## a-Sr0.6Mg0.4O0.73N0.18/1L MoS2
ML-r2SCAN with hybrid band edges results
remark: a learned potential made the glass; this method failed a lab check
conduction band lineup (insulator measured from the semiconductor): 2.12 eV

## N2TcTi4 (I4/mmm, no. 139)
ML-r2SCAN results
estimated VBM–CBM gap: 0.00 eV